Surrogate-model predictions

## VB(010)/CaTe(100)
estimated r²SCAN+rVV10 results
remark: this method failed a lab check: work of separation
work of separation: 1.4 J/m²

## P-3m1 Tm2O2S(0001) on Fm-3m SrSe(100)
estimated r²SCAN+rVV10 results
work of separation: 0.56 J/m²

## ZnGa2O4(100)/ZnSe(100)
estimated r²SCAN+rVV10 results
work of separation: 1.72 J/m²

## TaRu(101)/SrTa2O6(100)
estimated r²SCAN+rVV10 results
remark: this method failed a lab check: work of separation
work of separation: 2.06 J/m²

## Pnma PdGe(111) on Fm-3m Cu(100)
estimated r²SCAN+rVV10 results
work of separation: 2.62 J/m²

## P213 RhSi(111) on Fm-3m LaH2(111)
estimated r²SCAN+rVV10 results
work of separation: 3.1 J/m²

## Nb5B6(010)/tetragonal MoO2(100)
estimated r²SCAN+rVV10 results
work of separation: 3.3 J/m²

## CdCl2(0001)/AgGaS2(101)
estimated r²SCAN+rVV10 results
work of separation: 0.22 J/m²

## PdGa(111)/Hf2N2S(0001)
estimated r²SCAN+rVV10 results
remark: this method failed a lab check: work of separation
work of separation: 1.65 J/m²

## 4H SiC(11-20)/RbAlF4(001)
estimated r²SCAN+rVV10 results
work of separation: 0.23 J/m²

## Pt(111)/Ni3Se2(10-11)
estimated r²SCAN+rVV10 results
work of separation: 2.28 J/m²

## Nb5Se4(100)/Ge(111)
estimated r²SCAN+rVV10 results
remark: this method failed a lab check: work of separation
work of separation: 0.87 J/m²

## β-W(110)/ScF3(110)
estimated r²SCAN+rVV10 results
remark: this method failed a lab check: work of separation
work of separation: 1.03 J/m²

## Zn(0001)/NiSb(0001)
estimated r²SCAN+rVV10 results
work of separation: 2.59 J/m²

## Rh2P(100)/PrOCl(001)
estimated r²SCAN+rVV10 results
remark: this method failed a lab check: work of separation
work of separation: 1.03 J/m²

## NiSb(0001)/ScAlN2(010) [wurtzite (10-10)]
estimated r²SCAN+rVV10 results
remark: this method failed a lab check: work of separation
work of separation: 2.49 J/m²

## YP(100)/Ti3AlC2(0001)
estimated r²SCAN+rVV10 results
work of separation: 2.54 J/m²

## Fm-3m Ag(110) on I-42d CdSnAs2(110)
estimated r²SCAN+rVV10 results
remark: this method failed a lab check: work of separation
work of separation: 1.19 J/m²

## triclinic HfZrO4(001) [baddeleyite (001)]/NaN3(01-12)
estimated r²SCAN+rVV10 results
work of separation: 0.77 J/m²

## B(10-11)/tetragonal PbTiO3(100)
estimated r²SCAN+rVV10 results
work of separation: 2.36 J/m²

## LuMg(111)/VIr3(111)
estimated r²SCAN+rVV10 results
work of separation: 3.82 J/m²

## CuTe(001)/SnO2(110)
estimated r²SCAN+rVV10 results
remark: this method failed a lab check: work of separation
work of separation: 0.38 J/m²

## Im-3m K(110) on Fm-3m ZrB12(111)
estimated r²SCAN+rVV10 results
work of separation: 1.73 J/m²

## C2/m TaSb2(10-1) on Pm-3m TbMg(100)
estimated r²SCAN+rVV10 results
work of separation: 2.42 J/m²

## F-43m TiCoSb(110) on R-3m Ca2AsI(10-14)
estimated r²SCAN+rVV10 results
work of separation: 0.95 J/m²

## Ta2Se3(10-1)/YPt3(110)
estimated r²SCAN+rVV10 results
work of separation: 1.83 J/m²

## Ga(010)/rock salt-structured TiN(001)
estimated r²SCAN+rVV10 results
remark: this method has passed no lab check, and failed one on pairs that react
work of separation: 1.24 J/m²

## Fm-3m Ag(110) on Fd-3m Ti2C(110)
estimated r²SCAN+rVV10 results
work of separation: 3.41 J/m²

## TiGa3(112)/LaCuO3(11-20)
estimated r²SCAN+rVV10 results
work of separation: 3.45 J/m²

## Tl(0001)/Ti6O(10-10)
estimated r²SCAN+rVV10 results
work of separation: 2.29 J/m²

## Ta(110)/trigonal boria-structured B2O3(01−11)
estimated r²SCAN+rVV10 results
remark: this method failed a lab check: a work of adhesion's change between two substrates
work of separation: 1.01 J/m²

## ScAs(100)/ZrTe3(10-1)
estimated r²SCAN+rVV10 results
work of separation: 0.67 J/m²